compound, space group, functional, reflectivity at the dip wavelength [%]
Pd2TaSe4, P-42m, ML-r2SCAN+rVV10, 24